formula & theory & remark & result \\
\hline
InGaP₂/a-Sr₂Y₂O₅ interface & ML-r²SCAN with hybrid band edges & a learned potential made the glass; this method failed a lab check & conduction-band offset ΔEc (Sr₂Y₂O₅ minus InGaP₂) 1.39 eV \\
amorphous Zn0.6Ti0.4O1.4 on Ge & ML-r²SCAN with hybrid band edges & a learned potential made the glass; this method failed a lab check & conduction-band offset ΔEc (Zn₀.₆Ti₀.₄O₁.₄ minus Ge) 1.62 eV \\